Rough figures, taken from calculations and perturbed at random

monoclinic ZrO2 in P21/c, nearest-neighbor pair of a Ti_Zr substitution and a N atom occupying an O site by approximate HSE06 (remark: N_O–Ti_Zr(+5) may not be converged) → energy of the +5/+4 transition below the conduction band bottom 4.26 eV
InGaZnO4 in P2/m, Al on Ga's site next to a vacancy of In, an ordered alloy by approximate HSE06 (remark: Al_Ga–v_In(-2) can rearrange into a lower defect; Al_Ga–v_In can rearrange into a lower defect) → -2/-3 level below the conduction band minimum 1.66 eV